{"compound": "Zn2Rb4Li2O5", "space_group": "C2/m, #12", "method": "ML-r2SCAN+SOC", "r2SCAN+SOC band gap [eV]": 2.6}
{"compound": "BiInNaSb3", "space_group": "C2, #5", "method": "ML-r2SCAN+SOC", "r2SCAN+SOC band gap [eV]": 0.4}
{"compound": "Ge16H30Si2", "space_group": "P-1, #2", "method": "ML-r2SCAN+SOC", "r2SCAN+SOC band gap [eV]": 2.2}
{"compound": "selenium trioxide", "space_group": "Pnma, #62", "method": "ML-r2SCAN+SOC", "r2SCAN+SOC band gap [eV]": 2.5}
{"compound": "GeSe", "space_group": "R3m", "method": "ML-r2SCAN+SOC", "r2SCAN+SOC band gap [eV]": 0.4}
{"compound": "C8Ga4SrO4", "space_group": "C2, #5", "method": "ML-r2SCAN+SOC", "r2SCAN+SOC band gap [eV]": 1.9}
{"compound": "PbAgCsF6", "space_group": "P312, #149", "method": "ML-r2SCAN+SOC", "r2SCAN+SOC band gap [eV]": 1.6}
{"compound": "CaBaGeO4", "space_group": "P21/m, #11", "method": "ML-r2SCAN+SOC", "r2SCAN+SOC band gap [eV]": 4.6}
{"compound": "WBaSe4", "space_group": "I41/a, #88", "method": "ML-r2SCAN+SOC", "r2SCAN+SOC band gap [eV]": 1.3}
{"compound": "HfRb4S4", "space_group": "I-42m, #121", "method": "ML-r2SCAN+SOC", "r2SCAN+SOC band gap [eV]": 3.5}
{"compound": "BiLi2Na", "space_group": "Fm-3m, #225", "method": "ML-r2SCAN+SOC", "r2SCAN+SOC band gap [eV]": 0.3}
{"compound": "AuSnCsCN2", "space_group": "P4/mmm, #123", "method": "ML-r2SCAN+SOC", "r2SCAN+SOC band gap [eV]": 1.0}
{"compound": "C9H12Ge2O5", "space_group": "P21, #4", "method": "ML-r2SCAN+SOC", "r2SCAN+SOC band gap [eV]": 4.2}
{"compound": "Mn2Ag2GeO6", "space_group": "C2/m, #12", "method": "ML-r2SCAN+SOC", "r2SCAN+SOC band gap [eV]": 0.9}
{"compound": "Mg3CaBr8", "space_group": "R-3m, #166", "method": "ML-r2SCAN+SOC", "r2SCAN+SOC band gap [eV]": 4.9}
{"compound": "K3CaCO7P", "space_group": "Imm2, #44", "method": "ML-r2SCAN+SOC", "r2SCAN+SOC band gap [eV]": 4.9}
{"compound": "C6H7ClO3", "space_group": "P21", "method": "ML-r2SCAN+SOC", "r2SCAN+SOC band gap [eV]": 3.7}
{"compound": "PbLiRb2I5", "space_group": "Cmc21, #36", "method": "ML-r2SCAN+SOC", "r2SCAN+SOC band gap [eV]": 2.3}
{"compound": "NbPtCoO6", "space_group": "P42nm, #102", "method": "ML-r2SCAN+SOC", "r2SCAN+SOC band gap [eV]": 0.8}
{"compound": "barium hexafluorostannate", "space_group": "R-3, #148", "method": "ML-r2SCAN+SOC", "r2SCAN+SOC band gap [eV]": 6.4}
{"compound": "Mg2KP3O10", "space_group": "Pbcn, #60", "method": "ML-r2SCAN+SOC", "r2SCAN+SOC band gap [eV]": 5.9}
{"compound": "K4Ge(P2S6)2", "space_group": "C2/c", "method": "ML-r2SCAN+SOC", "r2SCAN+SOC band gap [eV]": 2.5}
{"compound": "C13H7F3O3", "space_group": "P-1", "method": "ML-r2SCAN+SOC", "r2SCAN+SOC band gap [eV]": 2.7}